Estimated by a model fitted to DFT

The O_N-W_Ga pair in wurtzite GaN was studied in surrogate HSE06 (remark: shallow levels aren't counted), where its +3/+2 thermodynamic level (from VBM) equals 1.1 eV.
The La_Si-Cl_i complex in 3C-SiC was studied in ML-HSE06 (remark: shallow levels aren't counted), where its thermodynamic +1/0 level above the valence band equals 0.59 eV.